Predictions of a model fitted to DFT for known or invented materials (not simulated directly).

With ML-DFT (r2SCAN), we obtain for CaScCo2CuPd (space group R3m, #160) a free-carrier plasma frequency of 3.1 eV.
Calculations on the junction between In0.125Al0.8125Ga0.0625P and In0.25Al0.5625Ga0.1875As0.5625Sb0.4375 on a (001) InP substrate with ML-HSE06 with spin–orbit coupling (remark: this method failed a lab check) yield a valence band step from the second layer to the first layer of -0.8 eV.
Calculations on an oxygen vacancy (VO) in La2ZnPtO6 (space group P2_1/c, #14) (under the most favorable growth conditions for the defect) with ML-r2SCAN with HSE06 band edges (remark: further charges may be stable) yield an energy of defect formation with the Fermi level at the gap centre of 1.8 eV.
With ML-r2SCAN+rVV10, we obtain for C7H10ClB (space group Pca2_1, #29) a m_h* of 7 mₑ.
With ML-DFT (r2SCAN), we obtain for crystalline Ir3Tc on amorphous HfO2 with 7 O/nm² between them (remark: a learned potential made the glass) an unrelaxed W_sep of 1.9 J/m2.
Calculations on Na4TaNb12BO36 (space group P21212) with ML-hybrid DFT (HSE06) yield an estimated electronic band gap of 3.8 eV.
Calculations on crystalline NiPt on amorphous HfO2 with 2 O/nm² between them with ML-DFT (r2SCAN) (remark: a learned potential made the glass; this method failed a lab check) yield a gate electrode EWF of 5.4 eV.
Calculations on a-(Si0.7Ge0.17Zr0.13)O2 with ML-r2SCAN+rVV10 (remark: a learned potential made the glass) yield a formation energy relative to the pure elements of -2.8 eV atom⁻¹.
Calculations on TmCuGe (space group P6_3/mmc, #194) with ML-DFT (r2SCAN) yield a formation energy per atom of -0.7 eV atom⁻¹.
Calculations on Mn16Ni47B (space group I4/mmm, #139) with ML-DFT (r2SCAN) yield a compression modulus of 193 GPa.
With ML-DFT (r2SCAN), we obtain for the Ca3YN3(10-10) surface (space group P6_3/mmc, #194) an E_vac − E_VBM of 2.4 eV.
With ML-HSE06 with spin–orbit coupling, we obtain for the junction between AlP and In0.5625Ga0.4375As on a (001) InAs substrate (remark: this method failed a lab check) a valence band step from the second layer to the first layer of -0.5 eV.